Rough figures, taken from calculations and perturbed at random

Formula, System, Method, Binding energy (positive if they attract) (Ga_Al(0) + N_O(+2) → Ga_Al–N_O(+2)) [eV]
α-Al2O3, complex of a gallium atom occupying an aluminum site and substitutional nitrogen on the oxygen sublattice, approximate HSE06, 0.3